Properties predicted by machine learning for known or invented materials.

At the ML-r²SCAN with HSE06 band edges level, N replacing Te in Ga$_2$SrTe$_4$ (space group #66) (remark: further charges may be stable) shows an E(0/-) - E$_{VBM}$ of 0.25 eV. According to ML-r²SCAN with HSE06 band edges, N replacing O in TiSr$_2$O$_3$F$_2$ (space group #129) (remark: further charges may be stable) has an E(0/-) - E$_{VBM}$ of 1.90 eV. According to ML-HSE06, Br replacing S in Zn$_4$Zr$_6$S$_{18}$ (space group #19) (remark: further charges may be stable) has an E(0/-) - E$_{VBM}$ of 1.74 eV. At the ML-r²SCAN+rVV10 with HSE06 band edges level, N replacing Se in AlAgTeSe (space group #24) (remark: further charges may be stable) shows an E(0/-) - E$_{VBM}$ of 0.14 eV. According to ML-HSE06, Li replacing Ra in NbRa$_2$F$_8$ (space group #8) (remark: further charges may be stable) has an E(0/-) - E$_{VBM}$ of 0.92 eV. According to ML-HSE06, Se vacancy in Ag2CdSiSeS3 (space group P-1) (remark: further charges may be stable) has an E(0/-) - E$_{VBM}$ of 1.79 eV. According to ML-HSE06, Si replacing N in Tb$_3$ONSe$_2$ (space group #12) (remark: further charges may be stable; 4f levels left out) has an E(0/-) - E$_{VBM}$ of 1.95 eV. At the ML-HSE06 level, N replacing S in NbCu$_3$Se$_2$S$_2$ (space group #35) (remark: further charges may be stable) shows an E(0/-) - E$_{VBM}$ of 0.61 eV. At the ML-HSE06 level, Al replacing Ge in germanium dioxide (space group #136) (remark: further charges may be stable) shows an E(0/-) - E$_{VBM}$ of 0.27 eV. According to ML-r²SCAN+rVV10 with HSE06 band edges, antisite Al on the Sb sublattice in aluminum antimonide (space group #186) (remark: further charges may be stable) has an E(0/-) - E$_{VBM}$ of 0.31 eV. According to ML-DD-RSH-CAM, Mg replacing Ga in Ga$_3$O$_7$P (space group #160) (remark: further charges may be stable) has an E(0/-) - E$_{VBM}$ of 2.70 eV. According to ML-HSE06, Os replacing O in Bi$_2$Se$_3$O$_{10}$ (space group #15) (remark: further charges may be stable) has an E(0/-) - E$_{VBM}$ of 3.12 eV. At the ML-r²SCAN level, Br replacing O in indium oxide (space group #206) (remark: further charges may be stable) shows an E(0/-) - E$_{VBM}$ of 3.05 eV. According to ML-HSE06, interstitial H in Nb$_3$SBr$_7$ (space group #156) (remark: further charges may be stable) has an E(0/-) - E$_{VBM}$ of 1.35 eV. According to ML-r²SCAN with HSE06 band edges, Mg on In's site in Ac2In4S9 (space group P-3c1) (remark: further charges may be stable) has an E(0/-) - E$_{VBM}$ of 0.31 eV. According to ML-r²SCAN+rVV10 with HSE06 band edges, Ga replacing Ge in SnGeS$_3$ (space group #14) (remark: further charges may be stable) has an E(0/-) - E$_{VBM}$ of 0.16 eV. At the ML-DD-RSH-CAM level, Li on Zn's site in ZnPdF6 (space group R-3) (remark: further charges may be stable) shows an E(0/-) - E$_{VBM}$ of 2.16 eV. At the ML-HSE06 level, Cr replacing In in ordered InAs$_{0.75}$P$_{0.25}$ (space group #215) (remark: further charges may be stable) shows an E(0/-) - E$_{VBM}$ of 0.53 eV. At the ML-HSE06 level, C on As's site in RhSbAs (space group P21/c) (remark: further charges may be stable) shows an E(0/-) - E$_{VBM}$ of 0.04 eV. At the ML-r²SCAN with HSE06 band edges level, N replacing Se in CdCu$_2$SiSeS$_3$ (space group #8) (remark: further charges may be stable) shows an E(0/-) - E$_{VBM}$ of 0.53 eV. According to ML-HSE06, Mn replacing Sc in scandium fluoride (space group #221) (remark: further charges may be stable) has an E(0/-) - E$_{VBM}$ of 4.80 eV. At the ML-HSE06 level, Si replacing Al in AlSc$_3$Sb$_4$ (space group #215) (remark: further charges may be stable) shows an E(0/-) - E$_{VBM}$ of 1.24 eV. At the ML-r²SCAN with HSE06 band edges level, interstitial N in Sr6MnN5 (space group P63/mcm) (remark: further charges may be stable) shows an E(0/-) - E$_{VBM}$ of 1.33 eV. At the ML-r²SCAN+rVV10 with HSE06 band edges level, Sb replacing S in NiPrCeNa$_2$BaS$_6$ (space group #59) (remark: further charges may be stable; 4f levels left out) shows an E(0/-) - E$_{VBM}$ of 1.24 eV.